Surrogate-model predictions

At the ML-predicted HSE06 hybrid DFT level, the lutetium–tungsten complex (Lu_Hf–W_Hf) in o-HfO2 (No. 29) (remark: shallow levels aren't counted) shows a (−2/−4) CTL above the VBM of 5.27 eV.
At the ML-predicted HSE06 hybrid DFT level, the lithium–carbon complex (Li_Al–C_i) in α-Al2O3 (remark: shallow levels aren't counted) shows a (−2/−4) CTL above the VBM of 6.26 eV.